Within ML-r2SCAN, against HSE06's band edges, interstitial H in Tl8Ge5O14 (space group R-3c) is found to have an ionisation energy of the defect's deepest level with respect to the closer band edge of 0.8 eV.
SrSnSe2 (space group P21/c, monoclinic) was studied in ML-DFT-HSE06, where its predicted Eg (direct) equals 1.6 eV.